According to ML-r²SCAN+rVV10, non-crystalline Se₀.₇₈S₀.₁₄Si₀.₀₄Hf₀.₀₄ (remark: a learned potential made the glass) has a modulus of elasticity in tension of 12 GPa.
According to ML-r²SCAN+rVV10, non-crystalline silicon-carbon-hydrogen (60 at.% Si, 8 at.% C and 32 at.% H, 2.246 g/cm3) (remark: a learned potential made the glass) has a modulus of elasticity in tension of 97 GPa.
According to ML-r²SCAN+rVV10, amorphous Al40Nb35Zr25 oxide (remark: a learned potential made the glass) has a modulus of elasticity in tension of 117 GPa.
According to ML-r²SCAN+rVV10, non-crystalline Fe₀.₅₄Si₀.₃₅O₀.₁₁ (2.878 g/cm3) (remark: a learned potential made the glass) has a modulus of elasticity in tension of 230 GPa.
According to ML-r²SCAN+rVV10, amorphous Al47Ti24Mg23Hf6 oxide (remark: a learned potential made the glass) has a modulus of elasticity in tension of 136 GPa.
According to ML-r²SCAN+rVV10, non-crystalline B-P (40 at.% P, balance B, 2.407 g/cm3) (remark: a learned potential made the glass) has a modulus of elasticity in tension of 191 GPa.
At the ML-r²SCAN+rVV10 level, non-crystalline Zr₀.₃₆P₀.₂₅Si₀.₂₅B₀.₁₄O₂.₀₆ (remark: a learned potential made the glass) shows a modulus of elasticity in tension of 69 GPa.
According to ML-r²SCAN+rVV10, non-crystalline Ge₀.₇₉Nb₀.₁₃Hf₀.₀₈O₂.₀₆ (remark: a learned potential made the glass) has a modulus of elasticity in tension of 50 GPa.
At the ML-r²SCAN+rVV10 level, non-crystalline Hf₀.₅₁Lu₀.₃Sr₀.₁₉O₁.₆₆ (remark: a learned potential made the glass) shows a modulus of elasticity in tension of 113 GPa.
According to ML-r²SCAN+rVV10, non-crystalline silicon tantalum oxynitride (Si₀.₉₂Ta₀.₀₈O₁.₄₀₉N₀.₄₂₁) (remark: a learned potential made the glass) has a modulus of elasticity in tension of 100 GPa.
According to ML-r²SCAN+rVV10, amorphous Ge44Si50In6 (remark: a learned potential made the glass) has a modulus of elasticity in tension of 95 GPa.
At the ML-r²SCAN+rVV10 level, non-crystalline Zr₀.₃₆As₀.₃₅Ge₀.₂₉ (remark: a learned potential made the glass) shows a modulus of elasticity in tension of 84 GPa.
According to ML-r2SCAN meta-GGA, a-Co₀.₆₄B₀.₂₈Si₀.₀₈ (remark: a learned potential made the glass; the modulus is about 15% above a fully relaxed glass's) has a modulus of elasticity in tension of 206 GPa.
At the ML-r²SCAN+rVV10 level, non-crystalline silicon-carbon-hydrogen (34 at.% Si, 43 at.% C and 23 at.% H, 2.582 g/cm3) (remark: a learned potential made the glass) shows a modulus of elasticity in tension of 244 GPa.
At the ML-r²SCAN+rVV10 level, non-crystalline Sc₀.₆₉La₀.₃₁Ox (remark: a learned potential made the glass) shows a modulus of elasticity in tension of 113 GPa.
At the ML-r²SCAN+rVV10 level, a-La₀.₆₃C₀.₃₇ (2.066 g/cm3) (remark: a learned potential made the glass) shows a modulus of elasticity in tension of 41 GPa.
At the ML-r²SCAN+rVV10 level, non-crystalline Si-N (27 at.% N, balance Si, 2.689 g/cm3) (remark: a learned potential made the glass) shows a modulus of elasticity in tension of 160 GPa.
According to ML-r²SCAN+rVV10, non-crystalline Te₀.₄₄Ti₀.₃₈Ge₀.₁₈ (remark: a learned potential made the glass) has a modulus of elasticity in tension of 45 GPa.
According to ML-r²SCAN+rVV10, non-crystalline Si₀.₆₁Nb₀.₃₃In₀.₀₆O₂.₁₄ (remark: a learned potential made the glass) has a modulus of elasticity in tension of 59 GPa.
According to ML-r²SCAN+rVV10, non-crystalline Sn₀.₈₇Al₀.₁₃O₁.₉₄ (remark: a learned potential made the glass) has a modulus of elasticity in tension of 134 GPa.
According to ML-r²SCAN+rVV10, amorphous As21Ge18Se33Te28 (remark: a learned potential made the glass) has a modulus of elasticity in tension of 18 GPa.
At the ML-r²SCAN+rVV10 level, amorphous C55Ni33N12 at 2.909 g/cm³ (remark: a learned potential made the glass) shows a modulus of elasticity in tension of 344 GPa.
At the ML-r²SCAN+rVV10 level, non-crystalline Te₀.₈₁Sb₀.₁Se₀.₀₉ (remark: a learned potential made the glass) shows a modulus of elasticity in tension of 19 GPa.
According to ML-r²SCAN+rVV10, non-crystalline Ni₀.₄₇C₀.₃₈N₀.₁₅ (2.530 g/cm3) (remark: a learned potential made the glass) has a modulus of elasticity in tension of 205 GPa.